| formula | space group | method | remark | estimated band gap [eV] |
|---|---|---|---|---|
| Gd4HfO16Ti4 | Fd-3m | ML-G0W0 with spin-orbit coupling | - | 4.80 |
| ClCoO6Se2Sm | C2/c | ML-HSE06 | 4f levels left out | 4.65 |
| BiLaLi2Se4 | P2/m | ML-HSE06 | - | 2.10 |
| AsAuHo2InSn | C2 | ML-HSE06 | 4f levels left out | 0.00 |
| C40H24CuN6O6 | P-1 | ML-HSE06 | - | 3.00 |
| GaCoO3 | C2/c | ML-PBE0 | - | 4.40 |
| La4Li3O12Rh | C2 | ML-HSE06 | - | 1.55 |
| Zn7GeSi8Sb4As12 | P1 | ML-G0W0 with spin-orbit coupling | - | 1.20 |